Pt3Sn(111)/1L BiOCl junction by ML-r2SCAN+rVV10 => unrelaxed work of separation 0.34 J/m²
Re(0001)/1L α-In2Se3 (tetrahedral In down) junction by ML-r2SCAN+rVV10 => unrelaxed work of separation 3.04 J/m²
TiSe2/1L PtS2 junction by ML-r2SCAN+rVV10 => unrelaxed work of separation 0.29 J/m²
monolayer HfSe2 on Y(0001) by ML-r2SCAN+rVV10 => unrelaxed work of separation 2.13 J/m²
monolayer GeSe on TiTe2 by ML-r2SCAN+rVV10 => unrelaxed work of separation 0.33 J/m²
monolayer MoSe2 on Sc(10-10) by ML-r2SCAN+rVV10 => unrelaxed work of separation 2.92 J/m²
RuAl(110)/1L WS2 junction by ML-r2SCAN+rVV10 => unrelaxed work of separation 1.36 J/m²
ZrSiS/1L GaS junction by ML-r2SCAN+rVV10 => unrelaxed work of separation 0.26 J/m²
Sc(10-10)/1L PtSe2 junction by ML-r2SCAN+rVV10 => unrelaxed work of separation 5.25 J/m²
Os(0001)/1L BiOBr junction by ML-r2SCAN+rVV10 => unrelaxed work of separation 0.50 J/m²
Cu(110)/1L SnS junction by ML-r2SCAN+rVV10 => unrelaxed work of separation 1.42 J/m²
NbN(100)/1L WSi2N4 junction by ML-r2SCAN+rVV10 => unrelaxed work of separation 0.57 J/m²
monolayer GeS on Rh(111) by ML-r2SCAN+rVV10 => unrelaxed work of separation 2.50 J/m²
HfN(100)/1L PtTe2 junction by ML-r2SCAN+rVV10 => unrelaxed work of separation 1.59 J/m²
Cu(111)/1L BiOCl junction by ML-r2SCAN+rVV10 => unrelaxed work of separation 0.41 J/m²
monolayer ZrS3 on Hf(0001) by ML-r2SCAN+rVV10 => unrelaxed work of separation 6.25 J/m²